Crystal & Symmetry & Case & Functional & Remark & Result \\
\hline
CaYMg$_{17}$ & R3m, no. 160 & - & ML-DFT (r2SCAN) & - & reflectivity for light of wavelength 450 nm 80.2 % \\
TaMnNi9Pt3Rh2 & P1 & - & ML-DFT (r2SCAN) & - & interband imaginary permittivity ε″ at 1.5 eV 39.6 \\
V$_2$O$_5$ & Pcca, no. 54 & - & ML-DFT (r2SCAN) & - & effective mass of electrons along the crystallographic c axis 4.5 m₀ \\
ZnGa$_2$TeS$_3$ & P2/m, no. 10 & - & ML-r2SCAN+rVV10 shifted to the HSE06 gap & - & Δn at 589 nm 0.144 \\
LaMgPtIn$_2$ & Imm2, no. 44 & - & ML-DFT (r2SCAN) & - & reflectivity for light of wavelength 650 nm 57.8 % \\
Sr$_2$NiAl & P$\bar{1}$, no. 2 & - & ML-DFT (r2SCAN) & - & interband imaginary permittivity ε″ at 1.5 eV 13.5 \\
CaTaBS$_5$ & C2/c, no. 15 & - & ML-r2SCAN with spin–orbit coupling & - & k-linear spin-splitting coefficient of the valence band 0.0000 eV Å \\
Cs$_2$Si$_2$P$_{15}$H$_3$ & P4/mmm, no. 123 & - & ML-r2SCAN+rVV10 & - & cohesive energy (E$_{coh}$) 3.48 eV/atom \\
Sr$_2$Si$_5$N$_8$ & Cc, no. 9 & - & ML-DFT (r2SCAN) & - & average phonon frequency 529 cm^-1 \\
Ag$_3$GaSiO$_5$ & P$\bar{3}$m1, no. 164 & - & ML-DFT (r2SCAN) & - & magnetization M 0.000 Bohr magnetons per atom \\
Ti$_5$As$_4$ & I4/m, no. 87 & - & ML-DFT (r2SCAN) & - & elastic tensor component C$_{44}$ 65.2 GPa \\
Rb2SrZnSb2 & P-4m2 & - & ML-r2SCAN+rVV10 shifted to the HSE06 gap & - & refractive index n (λ → ∞) 2.80 \\
orthorhombic Er₂GeMgPd₄ & Pnma & - & ML-DFT (r2SCAN) & - & largest intraband plasma frequency 3.97 eV \\
Ca$_3$PtSe$_2$ & Immm, no. 71 & for T = 300 K & ML-r2SCAN+rVV10 & - & median heat-carrier speed 2.04 km/s \\
SrCo$_2$F$_6$ & Imm2, no. 44 & - & ML-r2SCAN+U & - & fractional change in magnetic moment per fractional change in volume 0.04 \\
NiBO2(O2) & P-1 & - & ML-r2SCAN shifted to the HSE06 gap & - & optical absorption edge at 1 μm⁻¹ (direct transitions only) 2.38 eV \\
NdMnInSe$_3$ & Cmcm, no. 63 & - & ML-hybrid DFT (HSE06) & 4f levels left out & estimated min. direct gap 2.11 eV \\
CaRh2Mg & Pmmn & - & ML-DFT (r2SCAN) & - & largest intraband plasma frequency 3.76 eV \\
La$_3$Pt$_2$Al$_4$ & C2/m, no. 12 & - & ML-DFT (r2SCAN) & - & formation energy per atom including spin-orbit coupling -0.87 eV/atom \\
Na$_3$Ca$_3$InP$_4$ & P$\bar{1}$, no. 2 & - & ML-r2SCAN+rVV10 & - & vib. free energy (298 K) -19 meV per atom \\
VNi & Pm$\bar{3}$m, no. 221 & neutral Ni monovacancy ($\mathrm{v_{Ni}}$), at the Ni-rich extreme & ML-DFT (r2SCAN) & - & change in net magnetic moment -0.15 Bohr magnetons \\
Zn$_2$PdSi & P6$_3$/mmc, no. 194 & - & ML-DFT (r2SCAN) & - & spectral width of the indefinite-permittivity range 0.039 eV \\
V$_{11}$TiB$_8$ & P2/m, no. 10 & - & ML-DFT (r2SCAN) & - & reflectivity for light of wavelength 450 nm 51.3 % \\
LaOs$_2$ contact to SiGe(001) & - & - & ML-r2SCAN with HSE06 band edges & this method failed a lab check & Schottky barrier to the valence band 0.54 eV \\